Cd3MgTe4 (space group P-43m) was studied in ML-r²SCAN+rVV10, where its average linear thermal expansion coefficient at 300 K equals 4.9 10⁻⁶/K.

Within ML-HSE06 hybrid DFT, amorphous As20Ge16S64 (remark: a learned potential made the glass) is found to have an estimated Eg excluding tail states of 2.99 eV.

Within ML-r2SCAN meta-GGA, HfMg3BeP2N2 (space group I41/amd) is found to have a shear modulus G of 91 GPa.

Within ML-r2SCAN meta-GGA, the (100) surface plane of calcium titanate (space group P2_1/c, #14) is found to have an IP of 6.62 eV.